Estimates, from a fitted model

# ML-estimated band-gap energy [eV]; ML-estimated total thermal conductivity [W/mK]; ML-estimated highest phonon frequency [cm^-1]; ML-estimated bulk modulus [GPa]; ML-estimated formation enthalpy [eV atom⁻¹]
Tl$_2$S$_3$ (thallium(III) sulfide) 1.7 0.74 386 24 -0.24
Cs$_{0.2}$Rb$_{0.8}$Br 6.8 1.23 96.9 14 -2.0
Rb$_3$YCl$_6$ 6.7 0.95 271 16 -2.4
Ce$_2$Cd$_6$GaP$_7$ 0.9 2.02 328 66 -0.59
Bi2Te1.76S1.24 0.23 0.92 203 40 -0.23
CaNb$_6$O$_{16}$ 3.5 2.02 927 180 -2.9
Gd$_2$SeO$_6$ 4.8 3.10 839 130 -2.7
NaLi$_2$As 1.8 3.41 361 31 -0.71
Cs$_2$Mn$_{0.25}$Mg$_{0.75}$S$_2$ 3.1 0.70 365 23 -1.5
Cs$_2$Sb$_2$PdSe$_6$ 1.2 0.63 258 18 -0.64
Rb$_2$MgGe$_3$Se$_8$ 2.1 0.68 356 20 -0.80
Pb$_{0.99}$Eu$_{0.01}$Te 0.33 2.01 32.9 41 -0.38
NaNb$_{0.3}$Sb$_{0.7}$O$_3$ 3.6 2.28 827 90 -2.1
Sb$_{0.69}$Bi$_{0.31}$SeBr 1.7 0.67 222 24 -0.46
Be$_{0.96}$Zn$_{0.04}$SnSb$_2$ 0.53 6.7 503 56 -0.02
Ag$_2$HfF$_2$(SO$_3$)$_2$ 3.6 0.81 1051 38 -1.8